| Formula | Space group | System | Functional | Result |
|---|---|---|---|---|
| Fe2MnAl | Fm-3m | (110) surface | ML-RPBE | RPBE adsorption energy of CH₃ 0.43 eV |
| Ti2CrNi6 | C222 | (001) surface | ML-DFT-r2SCAN | r2SCAN-calculated hydrogen adsorption energy ΔE_H -0.90 eV |
| orthorhombic Pt₂RhBa₆ | Pnnm | (101) face | ML-DFT-r2SCAN | r2SCAN-calculated hydrogen adsorption energy ΔE_H -0.59 eV |
| orthorhombic MgTb₄Se₂ | Cmcm | (100) face | ML-RPBE | N adsorption energy (RPBE) -2.43 eV |
| rhombohedral InPd₅Ni₂ | R3m | (101̄7) face | ML-RPBE | RPBE adsorption energy of COOH -0.52 eV |
| hexagonal LaHS | P6̄m2 | (112̄2) face | ML-RPBE | N adsorption energy (RPBE) 0.73 eV |
| orthorhombic Na₂B₂S₅ | Pnma | (010) face | an ML model of the study of adsorption in HSE06 (starting from r2SCAN's structures) | sulfur adsorption energy calculated with the HSE06 hybrid functional 0.87 eV |
| tetragonal Pt₄Mg₃Sb | I4/mmm | (114) face | an ML model of the study of adsorption in HSE06+D4 (starting from r2SCAN's structures) | Cl adsorption energy (HSE06+D4) -1.41 eV |
| cubic Cu₂ScTe | Fm3̄m | (110) face | an ML model of the study of adsorption in HSE06 (starting from r2SCAN+rVV10's structures) | adsorption energy E_ads of CO calculated with the HSE06 hybrid functional -1.26 eV |
| orthorhombic Bi₃RhCa₃ | Cmcm | (001) face | ML-DFT-r2SCAN | COOH adsorption energy (r2SCAN) -1.58 eV |
| orthorhombic CoHo₂Ge₆ | Cmce | (010) face | ML-BEEF-vdW, on RPBE's structures | adsorption energy ΔE_H calculated with the BEEF-vdW functional -0.23 eV |
| monoclinic Mo₅TaCdY₉O₃₂ | P2 | (001) face | an ML model of the study of adsorption in HSE06 (starting from r2SCAN's structures) | adsorption energy E_ads of CO calculated with the HSE06 hybrid functional -0.46 eV |